Machine-learning estimates, not calculations

Compound	System	Method	Complex binding energy for total charge +1 [eV]
α-Al2O3	Li in place of one Al atom paired with a H_i interstitial	surrogate HSE06	1.12